Surrogate-model predictions

1. FePt(001) (P4/mmm)/AlAs(110) (F-43m) interface: ML-r²SCAN+rVV10 (remark: this method failed a lab check: work of separation) interface separation energy 2.83 J/m2
2. Ni2Ge(101) (Pnma)/MgPdF6(01-12) (R-3) interface: ML-r²SCAN+rVV10 (remark: this method failed a lab check: work of separation) interface separation energy 2.06 J/m2
3. CoSn(10-10) (P6/mmm)/TbZn(100) (Pm-3m) interface: ML-r²SCAN+rVV10 interface separation energy 3.31 J/m2
4. HfTe3(001) (P21/m)/MoP(10-11) (P-6m2) interface: ML-r²SCAN+rVV10 interface separation energy 1.43 J/m2
5. Co2AlSi2(11-20) (P-3m1)/NbB(010) (Cmcm) interface: ML-r²SCAN+rVV10 interface separation energy 4.01 J/m2
6. Pt(110) (Fm-3m)/TiS3(10-1) (P21/m) interface: ML-r²SCAN+rVV10 (remark: this method failed a lab check: work of separation) interface separation energy 1.99 J/m2
7. Ti2AlN(0001) (P63/mmc)/Pd2B(110) (Pnnm) interface: ML-r²SCAN+rVV10 interface separation energy 4.07 J/m2
8. NdTe(100) (Fm-3m)/SiO2(01-11) (P3221) interface: ML-r²SCAN+rVV10 (remark: this method failed a lab check: work of separation) interface separation energy 1.47 J/m2